Estimates for ideal, clean interfaces

Ba₃Nb₂O₈(011̄2) covered by LaOF(100) was studied in ML-r2SCAN+rVV10, where its work of separation equals 1.15 J/m². Within ML-r2SCAN+rVV10, Hf₃Ge(100) covered by Nb₂GaC(0001) is found to have a work of separation of 4.07 J/m². BaAu₂O₄(100) covered by MgGeN₂(100) was studied in ML-r2SCAN+rVV10, where its work of separation equals 2.41 J/m². Within ML-r2SCAN+rVV10, Pm-3m PdCu3(111) on P63/mmc Sr(10-11) is found to have a work of separation of 2.21 J/m². Within ML-r2SCAN+rVV10, TiAl(001) covered by TiTe₂(0001) is found to have a work of separation of 2.26 J/m². Within ML-r2SCAN+rVV10, SrHg(110) covered by Y₃Ge₄(001) is found to have a work of separation of 1.39 J/m². RbLuSe₂(0001) covered by HfTe₂(0001) was studied in ML-r2SCAN+rVV10 (remark: this method failed a lab check: work of separation), where its work of separation equals 0.4 J/m². Within ML-r2SCAN+rVV10, Al(001) on Ta2Si(101) (CuAl2 structure) (remark: this method has passed no lab check, and failed one on pairs that react) is found to have a work of separation of 3.16 J/m². RuGa₂(111) covered by Rh(111) was studied in ML-r2SCAN+rVV10 (remark: this method failed a lab check: work of separation), where its work of separation equals 3.72 J/m². ZrTe(101̄0) covered by AlB2-type YSi₂(101̄0) was studied in ML-r2SCAN+rVV10, where its work of separation equals 0.83 J/m². I41/amd MoB(001) on Fm-3m PtSn2(110) was studied in ML-r2SCAN+rVV10, where its work of separation equals 2.23 J/m². SrZnO₂(001) covered by VH₂(111) was studied in ML-r2SCAN+rVV10 (remark: this method failed a lab check: work of separation), where its work of separation equals 1.27 J/m². PrMg(100) covered by Ti₃AlC₂(0001) was studied in ML-r2SCAN+rVV10, where its work of separation equals 2.4 J/m². the Pb(001)/LaGaO₃(120) (orthorhombic perovskite structure) interface was studied in ML-r2SCAN+rVV10 (remark: this method failed a lab check: a work of adhesion's change between two substrates), where its work of separation equals 0.53 J/m². Within ML-r2SCAN+rVV10, AgInO₂(011̄2) covered by TiAlN₂(001) [rock salt (100)] (remark: this method failed a lab check: work of separation) is found to have a work of separation of 1.94 J/m². P(010) covered by GaP(100) was studied in ML-r2SCAN+rVV10, where its work of separation equals 0.37 J/m².